Machine-learning estimates (not first-principles results):

ML-r2SCAN+rVV10 run on KInCl4 (Pnna, no. 52) finished: me* = 0.62 m0
ML-r2SCAN+rVV10 run on Mg3Se2S (C2) finished: me* = 0.254 m0